Estimates for ideal, clean interfaces

With ML-predicted r2SCAN+rVV10, we obtain for Fm-3m TaC(100) on Immm V3B4(110) a W_sep of 3.89 J/m². Calculations on Al (001)/WSi₂ (101) with ML-predicted r2SCAN+rVV10 (remark: this method has passed no lab check, and failed one on pairs that react) yield a W_sep of 2.66 J/m². With ML-predicted r2SCAN+rVV10, we obtain for P4/mmm MnIr(112) on Fm-3m CdF2(110) (remark: this method failed a lab check: work of separation) a W_sep of 1.88 J/m². With ML-predicted r2SCAN+rVV10, we obtain for BaSiO₃ (001) with a TiW (100) [bcc (100)] overlayer (remark: this method failed a lab check: work of separation) a W_sep of 1.27 J/m². With ML-predicted r2SCAN+rVV10, we obtain for Co₂FeAl (111) with a ZrW₂ (111) overlayer a W_sep of 4.77 J/m². Calculations on PdSb₂ (100) with a WB (001) overlayer with ML-predicted r2SCAN+rVV10 yield a W_sep of 1.98 J/m². Calculations on Zr₅Ge₃ (0001) with a RuB₂ (100) overlayer with ML-predicted r2SCAN+rVV10 yield a W_sep of 3.48 J/m². Calculations on TaN (112̄0) [P6̄2m] with a MoP (101̄0) overlayer with ML-predicted r2SCAN+rVV10 yield a W_sep of 1.29 J/m². With ML-predicted r2SCAN+rVV10, we obtain for Ba₂CaWO₆ (101) with a MgAu (111) overlayer (remark: this method failed a lab check: work of separation) a W_sep of 1.69 J/m². Calculations on BAs (110) with a TiRu (110) overlayer with ML-predicted r2SCAN+rVV10 (remark: this method failed a lab check: work of separation) yield a W_sep of 3.18 J/m². With ML-predicted r2SCAN+rVV10, we obtain for Nb₂Se (100) with a Ti₅Se₄ (100) overlayer a W_sep of 1.66 J/m². With ML-predicted r2SCAN+rVV10, we obtain for Cs (100) with a NbAs₂ (001) overlayer a W_sep of 1.07 J/m². With ML-predicted r2SCAN+rVV10, we obtain for YTaO₄ (111̄) with an Ag₂O (100) overlayer a W_sep of 1.22 J/m². With ML-predicted r2SCAN+rVV10, we obtain for Au₂O₃ (010) with a PbTi₃O₇ (100) overlayer a W_sep of 1.38 J/m². Calculations on Pd (001)/Al-terminated Ta₂AlC (0001) with ML-predicted r2SCAN+rVV10 (remark: this method has passed no lab check, and failed one on pairs that react) yield a W_sep of 5.27 J/m². With ML-predicted r2SCAN+rVV10, we obtain for La₂O₂Te (103) with a Na (110) overlayer (remark: this method failed a lab check: work of separation) a W_sep of 0.54 J/m².